| formula | symmetry | case | method | remark | result |
|---|---|---|---|---|---|
| WSi2 (001) on ZrS2 (0001) | - | - | ML-r2SCAN+rVV10 with HSE06 band edges | this method failed a lab check | Schottky barrier Φn 0.26 eV |
| NaSb2Te4 (10-14) | No. 166 | - | ML-r2SCAN+rVV10 | - | E_surf 0.31 J/m² |
| Sb2PoBr | No. 166 | - | ML-HSE06 | - | estimated band gap 0.00 eV |
| CsTi3SnSi4 | P6/mmm | - | ML-r2SCAN+rVV10 | - | heat of formation -0.45 eV/atom |
| tantalum vanadium phosphide (TaVP) | No. 156 | (11-20)-oriented surface | ML-r2SCAN+rVV10 | - | E_surf 2.62 J/m² |
| SrZn2As2 (10-11) grown on Cs2S (100) | - | - | ML-r2SCAN+rVV10 with HSE06 band edges | - | valence band offset Ev(SrZn2As2) − Ev(Cs2S) 1.36 eV |
| CaSc6Co5Sb2PdRh2 | No. 10 | - | ML-r²SCAN | - | plasma frequency 2.41 eV |
| Nb6RuIr5 | C2/m | neutral Ru vacancy, Ru-rich | ML-r²SCAN | - | ΔEf 2.46 eV |
| YB12 on 3C-SiC(001) | - | - | ML-r2SCAN with HSE06 band edges | this method failed a lab check | Schottky barrier Φn 0.48 eV |
| intermetallic La5Ga2Bi | No. 140 | - | ML-r²SCAN | - | heat of formation -0.70 eV/atom |
| In0.375Al0.5Ga0.125N/Ga0.25Al0.75N on GaN(10−10) | - | - | ML-HSE06 with spin–orbit coupling | this method failed a lab check | conduction band offset Ec(Al0.75Ga0.25N) − Ec(In0.375Al0.5Ga0.125N) 1.25 eV |
| Y2Ti7N12 | Im-3m | - | ML-r²SCAN | - | shear modulus 124 GPa |
| Ag3AsTa6 | No. 164 | - | ML-r²SCAN | - | estimated band gap 0.00 eV |
| intermetallic PrCu2Sn2 | No. 139 | (Cu_Sn + Sn_Cu) defect complex, charge: 0 | ML-r²SCAN | - | antisite pair formation energy (nearby sites) 1.47 eV |
| strontium tin molybdenum oxide (SrSnMo2O6) | No. 12 | - | ML-HSE06 | - | estimated band gap 2.32 eV |
| potassium strontium protactinium selenide (K2SrPaSe4) | No. 10 | - | ML-r2SCAN+rVV10 | - | heat of formation -1.82 eV/atom |
| Ag0.5Na0.5TaO3/NaNbO3 on Sr0.5Pb0.5TiO3(001) | - | - | an ML model of a dielectric-dependent hybrid with spin–orbit coupling | this method failed a lab check | conduction band offset Ec(NaNbO3) − Ec(Na0.5Ag0.5TaO3) -0.61 eV |
| amorphous SiO2/HfO2 with an oxide layer of 50% Eu and 50% Ra | - | - | ML-r²SCAN | a learned potential made the glass; this method failed a lab check; the HfO2 is largely crystalline | ΔVth -0.863 V |
| Tc in Mo at 600 K | - | - | ML-r²SCAN | - | grain boundary segregation free energy -0.37 eV |
| BeCaAsF | No. 129 | - | ML-r²SCAN | without LO-TO splitting | highest Γ-point phonon frequency 524 1/cm |
| Ir | No. 225 | dilute Cu impurity | ML-r²SCAN | - | solution energy relative to the elemental solute 0.48 eV |
| Er | Im-3m | dilute Si solute | ML-r²SCAN | - | solution energy relative to the elemental solute -0.97 eV |
| ML WSi2N4 in contact with NbC (100) | - | - | ML-r2SCAN+rVV10 with HSE06 band edges | this method failed a lab check | Schottky barrier Φn 0.48 eV |
| amorphous As42Ge25S33 | - | - | ML-r2SCAN+rVV10 | a learned potential made the glass | density 3.93 g/cc |
| strontium lead sulfide (SrPb5S6) | No. 12 | (20-3)-oriented surface | ML-r²SCAN | - | ionisation energy 4.69 eV |
| NiTiO3 | R-3 | - | ML-r2SCANh | without LO-TO splitting | highest Γ-point phonon frequency 718 1/cm |
| Cr3Nb2WO12 | I41md | (110) surface | ML-r2SCAN+U | - | E_surf 1.15 J/m² |
| platinum gallium telluride (Pt3GaTe2) | No. 194 | - | ML-r2SCAN+rVV10 | - | shear modulus 30.8 GPa |
| LaC2 in contact with Si (100), with W segregation | - | - | ML-r²SCAN | - | interface energy 0.53 J/m² |
| lead tin oxide (PbSn3O8) | No. 3 | carriers: both | ML-HSE06 with spin-orbit coupling where it matters, averaged at 300 K, over all directions | - | average effective mass of holes with the HSE06 hybrid functional 3.4 m_0 |
| Ni3Sn4 (20-1)/Sb (0001) | - | - | ML-r2SCAN+rVV10 | this method failed a lab check | work of separation per unit area 1.04 J/m² |
| intermetallic Mg2Pd3 | No. 71 | - | ML-r²SCAN | - | plasma frequency 5.71 eV |